{"compound": "rhombohedral MoS₂(0001)/Bi₂TeO₅(100) interface", "method": "ML-r2SCAN+rVV10 with HSE06 band edges", "ΔEv (MoS₂ relative to Bi₂TeO₅) [eV]": 0.4}
{"compound": "F-43m ZnSe(100) on Pm-3m Rb3AuO(110)", "method": "ML-r2SCAN+rVV10 with HSE06 band edges", "ΔEv (ZnSe relative to Rb₃AuO) [eV]": -0.9}
{"compound": "SnZnSbI", "space_group": "Pmma", "system": "(001) surface", "method": "ML-r2SCAN+rVV10", "VBM depth below vacuum [eV]": 5.0}
{"compound": "Fm-3m Cs2TeCl6(100) on P63/mmc CuAlO2(10-10)", "method": "ML-r2SCAN+rVV10", "remark": "this method failed a lab check", "work of separation (WoS) [J m⁻²]": 0.3}
{"compound": "In0.5Al0.5P/InAs0.4375P0.5625 on InP(001)", "method": "ML-HSE06+SOC", "remark": "this method failed a lab check", "ΔEv (In₀.₅Al₀.₅P relative to InAs₀.₄₃₇₅P₀.₅₆₂₅) [eV]": -0.4}
{"compound": "Sb", "space_group": "Im-3m, no. 229", "system": "dilute solid solution of scandium", "method": "ML-r2SCAN meta-GGA", "heat of solution ΔH_sol from the pure element [eV]": -1.5}
{"compound": "LiGeSeS", "space_group": "P1, no. 1", "method": "ML-PBEsol+U", "high-frequency relative permittivity": 6.0}
{"compound": "(10-11) Sc₂Au₄ZnIn surface", "space_group": "R-3m, no. 166", "method": "ML-r2SCAN meta-GGA", "surface energy γ [J m⁻²]": 1.1}
{"compound": "Mg₃ZnCd₂S₆", "space_group": "P2₁, no. 4", "method": "ML-r2SCAN meta-GGA", "predicted band-gap energy [eV]": 2.9}
{"compound": "Li2SiTeS2", "space_group": "Cmc21", "system": "(150) surface", "method": "ML-r2SCAN meta-GGA", "surface energy γ [J m⁻²]": 0.4}
{"compound": "Pd", "space_group": "Fm-3m", "system": "dilute Sr solute", "method": "ML-r2SCAN meta-GGA", "heat of solution ΔH_sol from the pure element [eV]": -0.6}
{"compound": "Ba₄CdSnHgTe₇", "space_group": "I-42m, no. 121", "method": "ML-r2SCAN+rVV10", "remark": "without LO-TO splitting", "highest-frequency Γ mode without LO–TO splitting [1/cm]": 151}
{"compound": "a-P-In-O (cation ratio P:In = 96:4)", "method": "ML-r2SCAN meta-GGA", "remark": "a learned potential made the glass", "static dielectric constant": 5.5}
{"compound": "EuCdSn", "space_group": "P6₃mc, no. 186", "method": "ML-HSE06 hybrid DFT", "predicted band-gap energy [eV]": 0.0}
{"compound": "Tl2(OH)Br", "space_group": "P21/m", "method": "ML-r2SCAN+rVV10", "hole effective mass mp* [m0]": 0.9}
{"compound": "C₈H₂₄N₄O₂₀P₄", "space_group": "P-1, no. 2", "method": "ML-r2SCAN+rVV10", "CBM effective mass [m0]": 8}
{"compound": "NiPd₂Al₂", "space_group": "I4/mmm, no. 139", "system": "Pd–Al antisite pair, charge: 0", "method": "ML-r2SCAN meta-GGA", "total energy change on exchanging the positions of two nearby atoms [eV]": 1.7}
{"compound": "(111) L12 Fe₃Ge surface", "method": "ML-r2SCAN meta-GGA", "r2SCAN-calculated oxygen adsorption energy ΔE_O [eV]": -0.5}
{"compound": "a-Mo-P-N (16 at.% P and 14 at.% N, balance Mo)", "method": "ML-r2SCAN meta-GGA", "remark": "a learned potential made the glass", "formation energy [eV per atom]": -0.1}
{"compound": "amorphous tin zinc aluminum oxide (Sn₀.₄₅Zn₀.₃₁Al₀.₂₄O₁.₅₇)", "method": "ML-r2SCAN+rVV10", "remark": "a learned potential made the glass", "mass density [g/cc]": 5.7}
{"compound": "LaMg9Zn23Cu6", "space_group": "P63/mmc", "method": "ML-r2SCAN meta-GGA", "predicted band-gap energy [eV]": 0.0}
{"compound": "MgSe₁₋ₓTeₓ (x = 0.8125)/In₀.₂₅Al₀.₇₅As₀.₅Sb₀.₅, strained to CdTe (001)", "method": "ML-HSE06+SOC", "remark": "this method failed a lab check", "ΔEv (MgSe₀.₁₈₇₅Te₀.₈₁₂₅ relative to In₀.₂₅Al₀.₇₅As₀.₅Sb₀.₅) [eV]": -1.2}
{"compound": "Pd(111)/Pb₃O₄(110)", "method": "ML-r2SCAN+rVV10 with HSE06 band edges", "remark": "this method failed a lab check", "barrier height ΦBn [eV]": 0.4}
{"compound": "(110) C₂₄H₃₆N₂NiO₈ surface", "space_group": "P1, no. 1", "method": "ML-r2SCAN+rVV10", "VBM depth below vacuum [eV]": 4.9}